Properties predicted by machine learning for known or invented materials

When Nb2Ta2Co in P2 is calculated with ML-DFT-r2SCAN, the cohesive energy with spin-orbit coupling is 6.59 eV/atom. We ran ML-r2SCAN+rVV10 on Pb3O6Te in P-4 and found that its cohesive energy with spin-orbit coupling is 3.62 eV/atom. When CuSr2O4 in I4/mmm is calculated with ML-r2SCAN+rVV10, the cohesive energy with spin-orbit coupling is 4.90 eV/atom. When Ba5Si2Te2 in Cmce is calculated with ML-r2SCAN+rVV10, the cohesive energy with spin-orbit coupling is 4.07 eV/atom. When CuAg2PO4 in C2/c is calculated with ML-r2SCAN+rVV10, the cohesive energy with spin-orbit coupling is 4.43 eV/atom. We ran ML-DFT-r2SCAN on MoSr3N4 in Pbca and found that its cohesive energy with spin-orbit coupling is 4.89 eV/atom. We ran ML-DFT-r2SCAN on AgPtPd2Sc4 in R-3m and found that its cohesive energy with spin-orbit coupling is 4.91 eV/atom. When MnMo4Ge in P4/mcc is calculated with ML-DFT-r2SCAN, the cohesive energy with spin-orbit coupling is 4.92 eV/atom. When GaNi12SbAu2 in P4/mmm is calculated with ML-DFT-r2SCAN, the cohesive energy with spin-orbit coupling is 4.24 eV/atom. We ran ML-DFT-r2SCAN on AuMg4Sr5 in P4/mmm and found that its cohesive energy with spin-orbit coupling is 2.10 eV/atom. We ran ML-DFT-r2SCAN on GaIr4Zr3 in Pmmm and found that its cohesive energy with spin-orbit coupling is 6.50 eV/atom. When Al2Mn3Mg6Te6Se6 in Cc is calculated with ML-r2SCAN+rVV10, the cohesive energy with spin-orbit coupling is 3.51 eV/atom.